Surrogate-model predictions

According to surrogate r²SCAN+rVV10, ThP(100) grown on BaZnF4(110) (remark: this method failed a lab check: work of separation) has a work of separation (WoS) of 1.2 J/m². At the surrogate r²SCAN+rVV10 level, V(110) on WSi2(101) (molybdenum disilicide structure) (remark: this method has passed no lab check, and failed one on pairs that react) shows an interfacial cleavage energy of 4.5 J/m².